In₀.₄₃₇₅Al₀.₃₇₅Ga₀.₁₈₇₅P–GaAsP (P fraction 0.9375) heterointerface, pseudomorphic on InP(001) by ML-HSE06 + SOC (remark: this method failed a lab check) -> electron barrier from the first layer into the second -0.25 eV
glassy SiO₂–Ta₂O₅–Al₂O₃–TiO₂ (66.7 mol% SiO₂, 20.8 mol% Ta₂O₅, 5 mol% Al₂O₃, 7.5 mol% TiO₂) by ML-DFT-r2SCAN (remark: a learned potential made the glass) -> formation energy -2.95 eV/atom
monoclinic Li₉Ca₃Ta₄Zn₅Ga₆ [C2/m, monoclinic] by ML-DFT-r2SCAN -> bulk modulus 55 GPa
Mg6Sc3Ni2B3Rh4 [C2] by ML-DFT-r2SCAN -> plasma frequency 2.96 eV
Sr2YSbO6 [P21/c], N on O's site by ML-DFT-HSE06 (remark: further charges may be stable) -> transition level above valence band (0/-1) 2.48 eV
glassy Sr₀.₃₂Si₀.₂₅Al₀.₂₅La₀.₁₈O₀.₁₂N₀.₉ by ML-r2SCAN with HSE06's shift (remark: a learned potential made the glass; this method failed a lab check) -> predicted Tauc gap 3.19 eV
K0.5Ag0.5TaO3/CaZr0.5Ti0.5O3 on YScO3(001) by an ML model of a dielectric-dependent hybrid + SOC (remark: this method failed a lab check) -> electron barrier from the first layer into the second 0.78 eV
orthorhombic Cu₂SnTe₃(010)/cubic GeTe(100) by ML-r2SCAN+rVV10 with HSE06 band edges (remark: this method failed a lab check) -> electron barrier 0.43 eV
amorphous SiO2/HfO2 with an oxide layer of 50% Ga and 50% Tl by ML-DFT-r2SCAN (remark: a learned potential made the glass; this method failed a lab check; the HfO2 is largely crystalline) -> threshold shift -0.747 V
hexagonal Ca₃In₄Ge₂ (calcium indium germanide) [P6̄2m, hexagonal], (112̄1) slab by ML-DFT-r2SCAN -> work function 3.71 eV
InGaAs (In fraction 0.5)–AlAsSb (Sb fraction 0.625) heterointerface, pseudomorphic on GaSb(001) by ML-HSE06 + SOC (remark: this method failed a lab check) -> electron barrier from the first layer into the second 1.04 eV
cubic SiGe(110)/SnSe(100) [Pnma] stack by ML-r2SCAN+rVV10 with HSE06 band edges -> valence offset (film less substrate) 0.40 eV
amorphous Ge60Al40 oxynitride with 11% N by ML-DFT-r2SCAN (remark: a learned potential made the glass) -> predicted gap with tail states 3.13 eV
orthorhombic PdSi(011)/monoclinic As₂Se₃(010), lattice match 2 by ML-r2SCAN+rVV10 with HSE06 band edges (remark: this method failed a lab check) -> electron barrier 1.02 eV
AlAsP (P fraction 0.8125)–AlAsP (P fraction 0.875) heterointerface, pseudomorphic on GaSb(001) by ML-HSE06 + SOC (remark: this method failed a lab check) -> hole barrier from the first layer into the second 0.02 eV
PbHf₀.₇₅Sn₀.₂₅O₃–KSbO₃ heterointerface, pseudomorphic on BaTiS₃(001) by an ML model of a dielectric-dependent hybrid + SOC (remark: this method failed a lab check) -> electron barrier from the first layer into the second -2.82 eV
trigonal SmIn₅Ga₈SnN₅ [P3m1, trigonal] by ML-DFT-r2SCAN -> formation energy -0.34 eV per atom
orthorhombic GeMo₃P₄ [Pnma, orthorhombic], (101) slab by ML-DFT-r2SCAN -> adsorption energy of HCOO by r2SCAN -2.03 eV
rhombohedral Ba-Rh compound BaRh₃ [R3̄m, rhombohedral], (101̄4) slab by ML-DFT-r2SCAN -> work function 2.90 eV
orthorhombic Ru₇IrO₁₆ (ruthenium iridium oxide) [Immm, orthorhombic], (105) slab by ML-DFT-r2SCAN -> adsorption energy of NH3 by r2SCAN -1.74 eV
rhombohedral YBO₃ [R3̄c, rhombohedral] by ML-DFT-r2SCAN (remark: without LO-TO splitting) -> highest zone-center phonon frequency 1260 cm⁻¹
orthorhombic Rb₂CoSe₂ (rubidium cobalt selenide) [Ibam, orthorhombic] by ML-DFT-HSE06 -> electronic permittivity 3.97
cubic Y₃Al₃Cr₂O₁₂ (yttrium aluminum chromium oxide) [Ia3̄d, cubic] by ML-DFT-HSE06 -> predicted band gap 5.07 eV
orthorhombic Y-Ni-Pd-Al compound Y₂NiPdAl [Imm2, orthorhombic] by ML-DFT-r2SCAN -> plasma frequency 3.97 eV
amorphous Ge84Mg16 oxynitride with 8% N by an ML model of a learned potential -> density 3.49 g/cm³
tetragonal Ga₄C₂SeS [I4̄, tetragonal], tin substituting for gallium (Sn_Ga) by ML-r2SCAN with HSE06 band edges (remark: further charges may be stable) -> transition level above valence band (0/-1) 2.19 eV
glassy Ta₂O₅–HfO₂ (73.9 mol% Ta₂O₅, 26.1 mol% HfO₂) by ML-r2SCAN+rVV10 (remark: a learned potential made the glass) -> density 7.77 g/cm³
BeGa2O4 [R-3], N on O's site by an ML model of the study of a defect (r2SCAN, against HSE06's band edges) (remark: further charges may be stable) -> defect's formation energy in mid-gap, under the growth that favours it 2.50 eV
glassy La₂O₃–SiO₂ (69.5 mol% La₂O₃, 30.5 mol% SiO₂) by ML-r2SCAN+rVV10 (remark: a learned potential made the glass) -> Young's modulus 78 GPa
Hf solute in Au at 600 K by ML-DFT-r2SCAN -> free energy of segregation to grain boundaries -0.17 eV
tetragonal TaAs(001) on an orthorhombic ZrGe₂(010) substrate by ML-r2SCAN+rVV10 (remark: this method failed a lab check) -> work of separation 4.28 J/m²
ScTi3As4 [Pm-3m] by ML-DFT-PBEsol -> resistivity at 300 K 29.8 μΩ cm